| Formula | Symmetry | Method | Remark | Result |
|---|---|---|---|---|
| orthorhombic Pd$_{2}$Co$_{2}$MoN | Pmmn | ML-DFT-r2SCAN | - | G-modulus 82 GPa |
| monolayer WSi2N4 on Co(0001) | - | ML-r2SCAN+rVV10 | - | unrelaxed W$_{sep}$ 0.47 J m⁻² |
| crystalline TaZrN2 on amorphous Al2O3 | - | ML-DFT-r2SCAN | a learned potential made the glass | rigid work of separation 1.06 J m⁻² |
| YTaO$_{4}$(11$\bar{1}$) grown on RuSi(100), lattice match 2 | - | ML-r2SCAN+rVV10 with HSE06 band edges | - | VBO (YTaO$_{4}$ − RuSi) -3.79 eV |